Surrogate-model predictions

c-indium oxide, Lu(In)–Va(In) center by surrogate HSE06 -> association energy (positive if bound) for neutral defects 0.27 eV
gallium nitride, Zn(Ga)–Na(i) center by ML-predicted HSE06 -> association energy (positive if bound) for Zn(Ga)⁻¹ + Na(i)⁺¹ ⇌ (Zn(Ga)–Na(i))⁰ 0.71 eV
α-alumina, Ge(Al)–Li(Al) center by ML-estimated HSE06 (remark: shallow levels aren't counted) -> (+2/+1) double donor level above the valence band 0.39 eV
yttrium oxyfluoride [R-3m], Zr(i) diffusion, rhombohedral, 2+ charge state by ML-predicted r2SCAN -> migration barrier 1.8 eV
magnesium oxide, As(O)–P(O) center by ML-predicted HSE06 -> association energy (positive if bound) for As(O)⁺² + P(O)⁺³ ⇌ (As(O)–P(O))⁺⁵ 0.97 eV
4H-silicon carbide, F(i)–N(i) center by surrogate HSE06 -> association energy (positive if bound) for F(i)⁻¹ + N(i)⁰ ⇌ (F(i)–N(i))⁻¹ 0.76 eV
zinc-blende InP [F-43m], Na on In's site next to interstitial Cl by estimated HSE06 (remark: shallow levels aren't counted) -> (+1/0) donor level above the valence band 0.1 eV
zirconia [P4_2/nmc], N(i) diffusion, tetragonal, 1- charge state by estimated r2SCAN -> migration barrier 1.11 eV